Task: estimate the ML-r²SCAN+rVV10 with HSE06 band edges result for the CaTe(100)/La2Si2O7(001) interface.
Answer: valence offset (film less substrate) 3.39 eV

Q: What does ML-r²SCAN+rVV10 with HSE06 band edges give for the ZnO(11-20)/BiO2(001) interface?
A: The valence offset (film less substrate) is 0.68 eV.

Q: What does ML-r²SCAN+rVV10 with HSE06 band edges give for the Bi2S3(100)/ZnP2(001) interface?
A: The valence offset (film less substrate) is -0.94 eV.

Q: What does ML-r²SCAN+rVV10 with HSE06 band edges give for Fm-3m MgO(100) on R-3m B6As(01-12)?
A: The valence offset (film less substrate) is -0.63 eV.